Estimated by a model fitted to DFT

Formula  Theory  Remark  Work of separation [J/m²]
WC(11-20)/Ho(0001) interface  ML-estimated r2SCAN+rVV10  -  3.88
CuBr(110)/Si(100) interface  ML-estimated r2SCAN+rVV10  -  1.19
P-1 Bi4O7(010) on P63/mmc TlInS2(0001)  ML-estimated r2SCAN+rVV10  -  1.02
P-3m1 Ag2F(01-11) on I-42d AgAlSe2(101)  ML-estimated r2SCAN+rVV10  this method failed a lab check: work of separation  1.46
Mg(0001)/KLaTe2(10-11) interface  ML-estimated r2SCAN+rVV10  this method failed a lab check: work of separation  0.35
Os(0001) deposited on TaSi2(0001)  ML-estimated r2SCAN+rVV10  this method has passed no lab check, and failed one on pairs that react  4.79
V3Si(100)/Li(100) interface  ML-estimated r2SCAN+rVV10  -  2.04
hexagonal Co(0001)/VTc(110) interface  ML-estimated r2SCAN+rVV10  -  4.97
VN(100)/NbC(100) interface  ML-estimated r2SCAN+rVV10  -  1.52
Zr3Ge(100)/SrMoO4(001) interface  ML-estimated r2SCAN+rVV10  this method failed a lab check: work of separation  1.65
HfH2(112)/B(01-12) interface  ML-estimated r2SCAN+rVV10  this method failed a lab check: work of separation  3.21
Ta5Si3(110)/TmTl(100) interface  ML-estimated r2SCAN+rVV10  -  3.21
TiAl3(101)/Ni3N(11-21) interface  ML-estimated r2SCAN+rVV10  -  4.02
Cu2MgSiSe4(010)/Ca4As2O(101) interface  ML-estimated r2SCAN+rVV10  -  0.92
P63/mmc ZrNi3(10-11) on P-3m1 MgAl2C2(10-11)  ML-estimated r2SCAN+rVV10  this method failed a lab check: work of separation  3.24
ScB2(11-20)/Cu(100) interface  ML-estimated r2SCAN+rVV10  -  3.45
Ta4AlC3(0001)/FeB(110) interface  ML-estimated r2SCAN+rVV10  -  4.16
Tl(0001) deposited on SrMoO4(001)  ML-estimated r2SCAN+rVV10  this method failed a lab check: a work of adhesion's change between two substrates  0.41
NiSi(111)/Ag3Sn(001) interface  ML-estimated r2SCAN+rVV10  -  2.15
Ru2Si(100)/Pb(110) interface  ML-estimated r2SCAN+rVV10  -  2.67
hexagonal C(0001)/AlF3(10-11) interface  ML-estimated r2SCAN+rVV10  this method failed a lab check: work of separation  0.2
P4/mbm Hf3Si2(110) on I4/mcm Nb5Ge3(110)  ML-estimated r2SCAN+rVV10  -  4.14
ScAl3(100)/NbIr3(111) interface  ML-estimated r2SCAN+rVV10  -  4.63
SrSn2As2(0001)/Sb2TeSe2(0001) interface  ML-estimated r2SCAN+rVV10  this method failed a lab check: work of separation  0.4